Machine-learning estimates (not first-principles results)

We ran ML-r²SCAN on Hf2CuP [Fd-3m] and found that its bulk modulus B is 152 GPa.
We ran ML-r²SCAN on Hf4NbAs3 [P6322] and found that its shear modulus is 79 GPa.
We ran ML-HSE on La4Ni3RuSi4 [P-4m2] and found that its estimated band gap is 0.00 eV.
When Sr5Ca4Mg2 [Pbam] is calculated with ML-r²SCAN, the ΔE_f is 0.02 eV per atom.
We ran ML-DD-r2SCANH with spin-orbit coupling on Ra2CuO2Br [R-3m] and found that its estimated band gap is 4.53 eV.
When Bi7Ru16SbO48(0001) surface [P-31m] is calculated with ML-r²SCAN, the E_surf is 0.62 J m-2.
We ran ML-r²SCAN on Ge15O19(10-10) surface [P63/m] and found that its ΔE_Cl* (r2SCAN) is -0.25 eV.
When RaMo3Te3 [P63/m] is calculated with ML-r²SCAN, the room-temperature resistivity is 105 uOhm cm.